# Values estimated by a neural network for possibly hypothetical materials (not first-principles results)

Calculations on a (331)-oriented surface of TiN$_{4}$Nb (F-43m, No. 216) with ML-r2SCAN meta-GGA yield a surface energy per unit area of 0.53 J/m^2.
Calculations on a (011)-oriented surface of CaAuAl$_{4}$ (Cmcm, No. 63) with ML-r2SCAN meta-GGA yield a surface energy per unit area of 1.03 J/m^2.
With ML-r2SCAN meta-GGA, we obtain for a (11-20)-oriented surface of BaGd$_{4}$MnO$_{8}$ (P-3, No. 147) a surface energy per unit area of 1.09 J/m^2.
With ML-r2SCAN meta-GGA, we obtain for a (11-2)-oriented surface of Ti$_{3}$SnO$_{8}$ (P-1, No. 2) a surface energy per unit area of 1.05 J/m^2.
With ML-r2SCAN+rVV10, we obtain for the (001) surface of Ac2Be3Ga2Te3 (P21/m) a surface energy per unit area of 0.64 J/m^2.
With ML-r2SCAN+rVV10, we obtain for a (170)-oriented surface of Sr$_{8}$SiAsP$_{3}$ (Cmmm, No. 65) a surface energy per unit area of 0.66 J/m^2.
With ML-GGA-PBEsol, we obtain for a (112)-oriented surface of ordered Ba$_{0.5}$Sr$_{2.5}$Bi$_{3}$As (Cmm2, No. 35) a surface energy per unit area of 0.49 J/m^2.
With ML-r2SCAN meta-GGA, we obtain for the (211) surface of Zr5Pd4P4 (I4/m) a surface energy per unit area of 1.62 J/m^2.
With ML-r2SCAN meta-GGA, we obtain for a (100)-oriented surface of RbYI$_{4}$ (P2/c, No. 13) a surface energy per unit area of 0.06 J/m^2.
With ML-r2SCAN+rVV10, we obtain for a (11-20)-oriented surface of Zr$_{4}$Se$_{3}$ (R32, No. 155) a surface energy per unit area of 1.47 J/m^2.
With ML-r2SCAN meta-GGA, we obtain for a (100)-oriented surface of face-centered cubic barium metal a surface energy per unit area of 0.31 J/m^2.
With ML-r2SCAN+rVV10, we obtain for a (100)-oriented surface of IrAsTe$_{4}$ (P2$_{1}$/c, No. 14) a surface energy per unit area of 0.42 J/m^2.
With ML-r2SCAN meta-GGA, we obtain for a (103)-oriented surface of Cs$_{2}$Ir$_{2}$O$_{7}$ (I4$_{1}$md, No. 109) a surface energy per unit area of 0.40 J/m^2.
With ML-r2SCAN+U, we obtain for the (001) surface of CuS2O7 (P-1) a surface energy per unit area of 0.19 J/m^2.
Calculations on a (110)-oriented surface of Hg$_{27}$S$_{26}$I (F-43m, No. 216) with ML-r2SCAN meta-GGA yield a surface energy per unit area of 0.25 J/m^2.
Calculations on a (130)-oriented surface of Rb$_{3}$LaBi$_{2}$Te$_{6}$ (C2/m, No. 12) with ML-r2SCAN+rVV10 yield a surface energy per unit area of 0.36 J/m^2.